# Surrogate-model predictions for materials that may not exist (not first-principles results)

Calculations on Rb2K3IO6 (No. 12) with ML-DFT-r2SCAN yield a transverse sound speed of 2.38 km/s.